These calculated values have been blurred a little, so none is exact

Formula & Symmetry & System & Method & Neutral binding energy [eV] \\
\hline
β-Ga2O3 & C2/m & substitutional Fe on the Ga site in the first coordination shell of a single Ca atom replacing Ga & approximate HSE06 & 0.41 \\